Machine-learning estimates for known or invented materials (not first-principles results)

formula & method & interfacial energy [J/m2] \\
\hline
AlSb(110)–Cr3Ge interface & ML-r²SCAN & 1.68 \\